Surrogate-model predictions

Crystal, Space group, System, Theory, Result
monoclinic IGZO (InGaZnO4), P2/m, "Ge substitutional on In neighboring a vanadium interstitial, an ordered alloy", ML-predicted HSE06, binding energy (positive if they attract) (between neutral defects) 0.32 eV
monoclinic HfO2, -, Al_Hf-Cu_i complex, ML-estimated HSE06, binding energy (positive if they attract) (Fermi level at mid-gap) 1.09 eV
bixbyite In2O3, Ia-3, substitutional B on the In site immediately neighbouring Sc at a site normally held by In, ML-estimated HSE06, association energy for B_In(+1) + Sc_In(+1) → B_In–Sc_In(+2) 0.25 eV
monoclinic ZrO2, -, "complex of substitutional silicon on the zirconium sublattice and an extra, interstitial zirconium atom", ML-estimated HSE06, binding energy (positive if they attract) (Fermi level at mid-gap) 1.6 eV
4H-carborundum, -, defect pair of a substitutional gold impurity at the silicon site and a substitutional vanadium impurity at the silicon site, estimated HSE06, pair binding energy for Au_Si⁻² + vanadium_Si⁰ -> (Au_Si-vanadium_Si)⁻² (positive = bound) 0.68 eV
wurtzite GaN, -, nearest-neighbour pair of an extra Ga atom between lattice sites and interstitial Ga, estimated HSE06, "binding energy, neutral complex from neutral partners 1.37 eV"